monolayer WSe2 on Zn(0001) by ML-r²SCAN+rVV10 with HSE06 band edges (remark: this method failed a lab check) => Φ_Bn 0.72 eV
NiSi2(110)/ML SnO contact by ML-r²SCAN+rVV10 with HSE06 band edges (remark: this method failed a lab check) => Φ_Bn 1.51 eV